tetragonal strontium magnesium fluoride (space group No. 140) was studied in ML-r²SCAN, where its hole mass (in the ab plane) equals 9 m_e.
Within ML-r²SCAN, trigonal palladium metaarsenate (space group No. 162) is found to have a hole mass (in the ab plane) of 7 m_e.
rhombohedral La₃ScZr₄O₁₄ (space group No. 166) was studied in ML-r²SCAN, where its hole mass (in the ab plane) equals 1.9 m_e.
rhombohedral Fr₂HCl (space group No. 166) was studied in ML-r2SCAN+rVV10, where its hole mass (in the ab plane) equals 5 m_e.
RbKThCl6 (space group P-31c) was studied in ML-r2SCAN+rVV10, where its hole mass (in the ab plane) equals 25 m_e.
Within ML-r2SCAN+rVV10, RbAgS (space group P63/mmc) is found to have a hole mass (in the ab plane) of 0.3 m_e.
Within ML-r2SCAN+rVV10, tetragonal PbMgS₂ (space group No. 123) is found to have a hole mass (in the ab plane) of 0.29 m_e.
tetragonal CsMnIF₂ (space group No. 127) was studied in ML-r2SCAN+rVV10, where its hole mass (in the ab plane) equals 2.3 m_e.
tetragonal NaMnAsSe₃ (space group No. 95) was studied in ML-r²SCAN, where its hole mass (in the ab plane) equals 2.7 m_e.
Within ML-r2SCAN+rVV10, tetragonal CsAgBr₂ (space group No. 140) is found to have a hole mass (in the ab plane) of 1.6 m_e.
rhombohedral Cu₃WO₆ (space group No. 148) was studied in ML-r2SCAN+U, where its hole mass (in the ab plane) equals 9 m_e.
hexagonal In₃NiGaS₇ (space group No. 173) was studied in ML-r²SCAN, where its hole mass (in the ab plane) equals 4 m_e.
Within ML-r²SCAN, tetragonal Ba₂CuSi₂O₇ (space group No. 113) is found to have a hole mass (in the ab plane) of 10 m_e.
trigonal LiY₃Tl₄Pb₄Cl₂₄ (space group No. 163) was studied in ML-r2SCAN+rVV10, where its hole mass (in the ab plane) equals 3.1 m_e.
rhombohedral CdK₆Br₈ (space group No. 148) was studied in ML-r2SCAN+rVV10, where its hole mass (in the ab plane) equals 10 m_e.
MgBeTe2 (space group P3m1) was studied in ML-r2SCAN+rVV10, where its hole mass (in the ab plane) equals 0.6 m_e.
Ga5Si2Ag3Sn3Te18 (space group I-4) was studied in ML-r2SCAN+rVV10, where its hole mass (in the ab plane) equals 1.1 m_e.
Within ML-r2SCAN+rVV10, CsRbTl2Se2 (space group P-3m1) is found to have a hole mass (in the ab plane) of 0.8 m_e.
rhombohedral CeH₂I₂ (space group No. 166) was studied in ML-r2SCAN+rVV10, where its hole mass (in the ab plane) equals 1.4 m_e.
rhombohedral Na₃TlCl₆ (space group No. 146) was studied in ML-r²SCAN, where its hole mass (in the ab plane) equals 9 m_e.
rhombohedral SrMn₃O₇ (space group No. 148) was studied in ML-r2SCAN+U+rVV10, where its hole mass (in the ab plane) equals 5 m_e.
Within ML-r2SCAN+rVV10, TlCdSbCl6 (space group P312) is found to have a hole mass (in the ab plane) of 1.8 m_e.
trigonal CsKTl₂Te₂ (space group No. 164) was studied in ML-r2SCAN+rVV10, where its hole mass (in the ab plane) equals 0.6 m_e.
Within ML-r²SCAN, tetragonal As₂FeTi₂O₈ (space group No. 115) is found to have a hole mass (in the ab plane) of 13 m_e.